Estimated by a model fitted to DFT

monoclinic ZrO2, In dopant on a Zr site complexed with a Ni dopant on a Zr site
functional: ML-predicted DFT-HSE06
remark: shallow levels aren't counted
(-1/-2) thermodynamic transition level above the valence band edge: 1.8 eV

o-HfO2 [Pca21], N dopant on an O site complexed with Be at an interstitial site
functional: surrogate DFT-HSE06
remark: shallow levels aren't counted
(+3/+1) thermodynamic transition level above the valence band edge: 1.31 eV